ML-r2SCAN+rVV10 predicts that amorphous Cr58Zr24Mo18 oxide (remark: a learned potential made the glass) has a Young's modulus of 54 GPa.
ML-r2SCAN+rVV10 predicts that a-Al$_{2}$O$_{3}$-ZnO-HfO$_{2}$-In$_{2}$O$_{3}$ (molar ratio 57.7:19.5:17.9:4.9) (remark: a learned potential made the glass) has a Young's modulus of 146 GPa.
ML-r2SCAN+rVV10 gives a-Nb$_{2}$O$_{5}$-TiO$_{2}$ (molar ratio 80.2:19.8) (remark: a learned potential made the glass) a Young's modulus of 69 GPa.
ML-r2SCAN+rVV10 gives a-Te$_{42}$Ga$_{39}$Se$_{19}$ (remark: a learned potential made the glass) a Young's modulus of 31 GPa.
ML-DFT-r2SCAN gives Co$_{68}$B$_{26}$Hf$_{6}$ metallic glass (remark: a learned potential made the glass; the modulus is about 15% above a fully relaxed glass's) a Young's modulus of 192 GPa.
ML-r2SCAN+rVV10 gives a-Ta$_{2}$O$_{5}$-ZnO-TiO$_{2}$ (molar ratio 51.5:42.4:6.1) (remark: a learned potential made the glass) a Young's modulus of 93 GPa.
ML-r2SCAN+rVV10 predicts that a-Si$_{0.14}$C$_{0.27}$H$_{0.59}$ (2.255 g/cm3) (remark: a learned potential made the glass) has a Young's modulus of 149 GPa.
ML-r2SCAN+rVV10 predicts that a-TiO$_{2}$-Nb$_{2}$O$_{5}$-SiO$_{2}$ (molar ratio 83.5:9.9:6.6) (remark: a learned potential made the glass) has a Young's modulus of 108 GPa.
ML-r2SCAN+rVV10 gives a-ZrO$_{2}$-Ga$_{2}$O$_{3}$ (molar ratio 91.3:8.7) (remark: a learned potential made the glass) a Young's modulus of 137 GPa.
ML-r2SCAN+rVV10 predicts that a-Si$_{0.71}$Zn$_{0.29}$O$_{0.32}$N$_{0.92}$ (remark: a learned potential made the glass) has a Young's modulus of 172 GPa.
ML-r2SCAN+rVV10 predicts that a-HfO$_{2}$-SiO$_{2}$-Ta$_{2}$O$_{5}$ (molar ratio 74.3:20.9:4.7) (remark: a learned potential made the glass) has a Young's modulus of 123 GPa.
ML-r2SCAN+rVV10 predicts that amorphous Ge75W14P11 oxide (remark: a learned potential made the glass) has a Young's modulus of 43 GPa.
ML-r2SCAN+rVV10 gives amorphous Sb36P12Se39As13 (remark: a learned potential made the glass) a Young's modulus of 23 GPa.
ML-r2SCAN+rVV10 predicts that amorphous Sn42Zn34Si18Ga6 oxide (remark: a learned potential made the glass) has a Young's modulus of 105 GPa.
ML-r2SCAN+rVV10 predicts that amorphous Zr35Al32Hf33 oxide (remark: a learned potential made the glass) has a Young's modulus of 147 GPa.
ML-r2SCAN+rVV10 gives a-SnO$_{2}$-In$_{2}$O$_{3}$-ZnO-SiO$_{2}$ (molar ratio 60.3:11.7:15.6:12.3) (remark: a learned potential made the glass) a Young's modulus of 113 GPa.
ML-r2SCAN+rVV10 gives amorphous Ga55Al28Ti17 oxide (remark: a learned potential made the glass) a Young's modulus of 123 GPa.
ML-r2SCAN+rVV10 gives a-Se$_{87}$Al$_{13}$ (remark: a learned potential made the glass) a Young's modulus of 15 GPa.
ML-r2SCAN+rVV10 predicts that a-TiO$_{2}$-WO$_{3}$-HfO$_{2}$ (molar ratio 66:27:7) (remark: a learned potential made the glass) has a Young's modulus of 84 GPa.
ML-r2SCAN+rVV10 predicts that amorphous In78W15Zn7 oxide (remark: a learned potential made the glass) has a Young's modulus of 95 GPa.
ML-r2SCAN+rVV10 gives a-Al$_{0.53}$La$_{0.47}$O$_{0.88}$N$_{0.41}$ (remark: a learned potential made the glass) a Young's modulus of 103 GPa.
ML-r2SCAN+rVV10 predicts that a-As$_{65}$Ge$_{21}$Sb$_{14}$ (remark: a learned potential made the glass) has a Young's modulus of 37 GPa.
ML-r2SCAN+rVV10 predicts that a-Se$_{61}$Ge$_{25}$Te$_{14}$ (remark: a learned potential made the glass) has a Young's modulus of 15 GPa.
ML-r2SCAN+rVV10 predicts that amorphous Ge44Sb17Se39 (remark: a learned potential made the glass) has a Young's modulus of 34 GPa.
ML-r2SCAN+rVV10 predicts that amorphous Al44Sr27Fe20Sc9 oxide (remark: a learned potential made the glass) has a Young's modulus of 86 GPa.
ML-r2SCAN+rVV10 predicts that amorphous Bi50Pb43Ge5Ni2 oxide (remark: a learned potential made the glass) has a Young's modulus of 32 GPa.
ML-r2SCAN+rVV10 gives amorphous Cr50Mg27Sn23 oxide (remark: a learned potential made the glass) a Young's modulus of 74 GPa.
ML-r2SCAN+rVV10 gives a-TeO$_{2}$-TiO$_{2}$ (42 mol% TiO$_{2}$, balance TeO$_{2}$) (remark: a learned potential made the glass) a Young's modulus of 61 GPa.
ML-r2SCAN+rVV10 gives a-Sb$_{52}$Se$_{28}$In$_{20}$ (remark: a learned potential made the glass) a Young's modulus of 33 GPa.
ML-r2SCAN+rVV10 predicts that amorphous In25Se75 (remark: a learned potential made the glass) has a Young's modulus of 24 GPa.
ML-DFT-r2SCAN predicts that Ti$_{60}$Co$_{20}$B$_{12}$Ge$_{8}$ metallic glass (remark: a learned potential made the glass; the modulus is about 15% above a fully relaxed glass's) has a Young's modulus of 129 GPa.
ML-DFT-r2SCAN predicts that amorphous Ni79W8B13 (remark: a learned potential made the glass; the modulus is about 15% above a fully relaxed glass's) has a Young's modulus of 137 GPa.